Neural-network predictions for possibly hypothetical materials

We ran ML-r²SCAN on La2Os2In3 in P3m1 and found that its shear modulus is 31 GPa.

When triclinic V2B2O5 in No. 2 is calculated with ML-r2SCAN+U, the estimated band gap is 2.4 eV.

We ran an ML model of a dielectric-dependent hybrid + SOC on a β-AlGaO3/β-Ga1.25Al0.75O3 heterostructure, pseudomorphic on β-In0.25Ga1.75O3(010) (remark: this method failed a lab check) and found that its hole barrier from the first layer into the second is 0.0 eV.

We ran ML-r2SCAN+rVV10 on the Nb5B6(010)/TaO2(100) interface (remark: this method failed a lab check) and found that its work of separation is 2.9 J/m².

We ran ML-r²SCAN on orthorhombic Ti10Cu3Ni5 in No. 59 and found that its resistivity at 300 K is 115 μΩ cm.

When the (3 3 2) face of tetragonal LaB2C2 in No. 140 is calculated with ML-r²SCAN, the surface energy is 1.6 J/m2.

When the (3 1 1) face of cubic BaNi2 in No. 227 is calculated with ML-r²SCAN, the work function is 2.4 eV.

We ran ML-r²SCAN on crystalline Pt3Ag on HfSiO4, interfacial oxygen 7 nm⁻² (remark: a learned potential made the glass; this method failed a lab check) and found that its effective work function is 6.5 eV.

We ran ML-r2SCAN with HSE06 band edges on ZrVSi on GaN(0001) (remark: this method failed a lab check) and found that its electron barrier is 0.5 eV.

We ran ML-HSE06 on the (0001) surface of Rb2Ba3Sr8Te12 in R-3m (from the bulk band edges) and found that its ionization potential is 2.3 eV.

We ran ML-r²SCAN on a dilute Ti impurity in fcc gold and found that its heat of solution from its element is -1.2 eV.

We ran ML-r²SCAN on Ra2SmNbO6 in Fm-3m and found that its formation energy is -3.3 eV/atom.

When tetragonal LiInTe2 (lithium indium ditelluride) in No. 122 (T = 300 K) is calculated with ML-r2SCAN+rVV10, the isotopically pure lattice thermal conductivity is 4 W/(m K).

When orthorhombic SrFeMgBi2 in No. 36 is calculated with ML-r2SCAN+rVV10, the shear modulus is 22 GPa.

We ran ML-r²SCAN on the TaIr/AlN(0001) interface and found that its interface energy is 2.3 J/m².

When orthorhombic CeCoAl2 in No. 63 is calculated with ML-PBEsol, the bulk modulus is 93 GPa.

When the (2 1 1) face of orthorhombic Co9Zr2Si in No. 71 is calculated with ML-r²SCAN, the surface energy is 2.3 J/m2.

When K5Li3P6O19 in C2/m is calculated with ML-r²SCAN, the electron effective mass is 0.6 m_e.

We ran ML-HSE06 + SOC on a Ga0.75In0.25P/MgS heterostructure, pseudomorphic on GaAs(001) (remark: this method failed a lab check) and found that its hole barrier from the first layer into the second is 2.2 eV.

We ran ML-r2SCAN+rVV10 on the (0 0 1) face of monoclinic HfSe3 (hafnium triselenide) in No. 11 and found that its ionization potential is 5.6 eV.

When triclinic Zn8Ga7NbO16 in No. 1 is calculated with ML-r²SCAN, the bulk modulus is 107 GPa.

When a-Nb2O5–Al2O3–TiO2 (35.4 mol% Nb2O5, 22 mol% Al2O3, 42.5 mol% TiO2) is calculated with ML-r2SCAN+rVV10 (remark: a learned potential made the glass), the formation energy is -3.0 eV/atom.

We ran ML-r2SCAN+rVV10 on 1L-PtS2 in contact with Zr(0001) and found that its unrelaxed work of separation is 5.2 J/m².

We ran ML-r²SCAN on triclinic BiSbO2S in No. 2 and found that its formation energy is -1.1 eV/atom.